| Crystal | Theory | Remark | Young modulus [GPa] |
|---|---|---|---|
| a-Ge10Sb5Si37Te48 | ML-r2SCAN+rVV10 | a learned potential made the glass | 28 |
| a-H27La24Ta49 (mass density 2.401 g cm⁻³) | ML-r2SCAN+rVV10 | a learned potential made the glass | 87 |
| a-B59C12N29 (mass density 2.855 g cm⁻³) | ML-r2SCAN+rVV10 | a learned potential made the glass | 462 |
| amorphous Ge45Te33Se13S9 | ML-r2SCAN+rVV10 | a learned potential made the glass | 27 |
| a-Si0.57Al0.27B0.11Ti0.05O1.81 | ML-r2SCAN+rVV10 | a learned potential made the glass | 70 |
| a-Bi0.71Nb0.29O1.79 | ML-r2SCAN+rVV10 | a learned potential made the glass | 52 |
| a-Hf0.64Sr0.22Sc0.14OxNy (N/(N+O) = 0.28) | ML-r2SCAN+rVV10 | a learned potential made the glass | 118 |
| B11Fe81Si8 metallic glass | ML-DFT (r2SCAN) | a learned potential made the glass; the modulus is about 15% above a fully relaxed glass's | 159 |
| a-Sc0.8Ba0.2O1.4 | ML-r2SCAN+rVV10 | a learned potential made the glass | 99 |
| amorphous Cu58Zr25P17 | ML-DFT (r2SCAN) | a learned potential made the glass; the modulus is about 15% above a fully relaxed glass's | 110 |
| a-Si0.68Ti0.18B0.14OxNy (N/(N+O) = 0.6) | ML-r2SCAN+rVV10 | a learned potential made the glass | 153 |
| amorphous Fe55B32Si13 | ML-DFT (r2SCAN) | a learned potential made the glass; the modulus is about 15% above a fully relaxed glass's | 211 |
| B17Bi13Fe70 metallic glass | ML-DFT (r2SCAN) | a learned potential made the glass; the modulus is about 15% above a fully relaxed glass's | 105 |
| a-La0.59Ge0.21Ta0.2O1.805 | ML-r2SCAN+rVV10 | a learned potential made the glass | 82 |
| amorphous As21Te79 | ML-r2SCAN+rVV10 | a learned potential made the glass | 19 |
| amorphous In55B35Mg10 oxide | ML-r2SCAN+rVV10 | a learned potential made the glass | 94 |